Surrogate-model predictions

## β-Ga2O3, nitrogen-gallium pair (N_i–Ga_i)
ML-estimated hybrid DFT (HSE06) results
E_bind (Ga_i[+] + N_i[−] -> (Ga_i–N_i)[0], energy released on pairing): 1.45 eV

## monoclinic ZrO2 (P21/c), vacancy of O next to interstitial Na
ML-estimated hybrid DFT (HSE06) results
E_bind (n-type limit, EF = Ec, energy released on pairing): 1 eV

## wurtzite AlN, nitrogen-tantalum pair (N_i–Ta_Al)
ML-predicted hybrid DFT (HSE06) results
E_bind (Ta_Al[2+] + N_i[0] -> (Ta_Al–N_i)[2+], energy released on pairing): 0.73 eV

## polar orthorhombic HfO2, Fe_i migration, q = 0
surrogate DFT (r2SCAN) results
migration barrier: 1.55 eV